Rough figures, taken from calculations and perturbed at random.

The short answer is that the approximate r2SCAN+rVV10 with HSE06 band edges electron barrier from the lower sheet into the upper for a WSi2N4/CdPSe3 heterobilayer is about 1.1 eV.
Using approximate r2SCAN+rVV10 with HSE06 band edges, we find that the electron barrier from the lower sheet into the upper for HgI2 on SnS is about -1.10 eV.
[approximate r2SCAN+rVV10 with HSE06 band edges] The electron barrier from the lower sheet into the upper for a MoTe2/PtO2 heterobilayer is about 0.2 eV.
We report the approximate r2SCAN+rVV10 with HSE06 band edges electron barrier from the lower sheet into the upper for WSSe on WSe2 as 0.1 eV.
In the case of a MoxW1−xTe2 (x = 0.75)/HfSe2 heterobilayer, the electron barrier from the lower sheet into the upper from approximate r2SCAN+rVV10 with HSE06 band edges is 0.73 eV.
For a TiNBr/arsenene heterobilayer (remark: unreliable, as it has next to no gap), the electron barrier from the lower sheet into the upper at the approximate r2SCAN+rVV10 with HSE06 band edges level of theory is -1.68 eV.
Result for a BiOCl/PdS2 heterobilayer, approximate r2SCAN+rVV10 with HSE06 band edges level, electron barrier from the lower sheet into the upper: -0.80 eV.
If you need the electron barrier from the lower sheet into the upper for ZrSe2 on WSTe (remark: unreliable, as it has next to no gap), approximate r2SCAN+rVV10 with HSE06 band edges gives about -1.34 eV.
When BiTeCl on SnS2 is treated with approximate r2SCAN+rVV10 with HSE06 band edges, the electron barrier from the lower sheet into the upper is about -0.7 eV.
Question: For a WSi2N4/MoTeSe heterobilayer, what is the electron barrier from the lower sheet into the upper in approximate r2SCAN+rVV10 with HSE06 band edges? Answer: about 0.94 eV.
Result for a MoSSe/PdSe2 heterobilayer, approximate r2SCAN+rVV10 with HSE06 band edges level, electron barrier from the lower sheet into the upper: 0.36 eV.
We consider a MoSe2/BiTeBr heterobilayer, for which the approximate r2SCAN+rVV10 with HSE06 band edges electron barrier from the lower sheet into the upper is about 1.43 eV.
